1. La3Mg/a-Al2O3, with 2 O/nm² at the interface: ML-DFT (r2SCAN) (remark: a learned potential made the glass) unrelaxed work of separation 3.11 J/m²
2. Tl3Ir/a-ZrO2: ML-DFT (r2SCAN) (remark: a learned potential made the glass) unrelaxed work of separation 0.33 J/m²
3. Ca3Cr/a-ZrO2: ML-DFT (r2SCAN) (remark: a learned potential made the glass) unrelaxed work of separation 3.54 J/m²
4. Lu3Ru/a-ZrO2: ML-DFT (r2SCAN) (remark: a learned potential made the glass) unrelaxed work of separation 4.25 J/m²
5. Sr3Co/a-Al2O3, with 4.5 O/nm² at the interface: ML-DFT (r2SCAN) (remark: a learned potential made the glass) unrelaxed work of separation 2.35 J/m²
6. crystalline PtW/a-ZrO2, with 7 O/nm² at the interface: ML-DFT (r2SCAN) (remark: a learned potential made the glass) unrelaxed work of separation 2.58 J/m²
7. Au3Al/a-Al2O3, with 7 O/nm² at the interface: ML-DFT (r2SCAN) (remark: a learned potential made the glass) unrelaxed work of separation 3.67 J/m²
8. RuLa/a-HfO2: ML-DFT (r2SCAN) (remark: a learned potential made the glass) unrelaxed work of separation 2.65 J/m²
9. crystalline Sc3Hf/a-SiO2: ML-DFT (r2SCAN) (remark: a learned potential made the glass) unrelaxed work of separation 4.03 J/m²
10. crystalline Ti3Nb on amorphous ZrO2: ML-DFT (r2SCAN) (remark: a learned potential made the glass) unrelaxed work of separation 4.70 J/m²
11. largely disordered Zn3Lu/a-HfSiO4: ML-DFT (r2SCAN) (remark: a learned potential made the glass) unrelaxed work of separation 2.06 J/m²
12. Ga3Ru on amorphous ZrO2: ML-DFT (r2SCAN) (remark: a learned potential made the glass) unrelaxed work of separation 0.94 J/m²
13. largely disordered Mn on amorphous ZrO2 with 2 O/nm² between them: ML-DFT (r2SCAN) (remark: a learned potential made the glass) unrelaxed work of separation 3.13 J/m²
14. largely disordered PtZr/a-HfO2: ML-DFT (r2SCAN) (remark: a learned potential made the glass) unrelaxed work of separation 3.83 J/m²
15. crystalline HfZrN2/a-ZrO2: ML-DFT (r2SCAN) (remark: a learned potential made the glass) unrelaxed work of separation 2.41 J/m²
16. crystalline Ba3W/a-ZrO2: ML-DFT (r2SCAN) (remark: a learned potential made the glass) unrelaxed work of separation 3.15 J/m²